Properties predicted by machine learning for materials that may not exist (not simulated directly)

ML-r²SCAN+U run on Ni2TiRe2TeO14 [P3] (remark: without LO-TO splitting) finished: maximum zone-center phonon frequency (no LO-TO splitting) = 981 1/cm
ML-r²SCAN+rVV10 run on C9H18Cl4N3O2P3 [P-1] (remark: without LO-TO splitting) finished: maximum zone-center phonon frequency (no LO-TO splitting) = 3315 1/cm
ML-r²SCAN+rVV10 run on sodium strontium bismuth arsenide (Na3Sr3BiAs4) [P63mc] (remark: without LO-TO splitting) finished: maximum zone-center phonon frequency (no LO-TO splitting) = 207 1/cm
ML-r²SCANh run on Sr2SiS4 [P21/m] (remark: without LO-TO splitting) finished: maximum zone-center phonon frequency (no LO-TO splitting) = 554 1/cm